Machine-learning estimates, not calculations

estimated r2SCAN+rVV10 predicts that Fd-3m HfMo2(110) on Pm-3m Fe4N(110) has a separation work of 4.93 J m-2. estimated r2SCAN+rVV10 gives F-43m GaP (100) on F-43m BP (110) a separation work of 1.59 J m-2. estimated r2SCAN+rVV10 predicts that Fm-3m ThGe (100) on Fm-3m KBr (100) (remark: this method failed a lab check: work of separation) has a separation work of 0.34 J m-2. estimated r2SCAN+rVV10 gives Fd-3m Co3O4(100) on I4/mmm Ca2ZnN2(001) a separation work of 2.19 J m-2.